Estimates for ideal, clean interfaces

Formula, Theory, Remark, Work of separation [J/m²]
Pnma CoB(210) on I41/amd YSi2(001), surrogate r²SCAN+rVV10, -, 3.1
C2/m NbSb2(001) on Pnma BeAl2O4(100), surrogate r²SCAN+rVV10, this method failed a lab check: work of separation, 1.63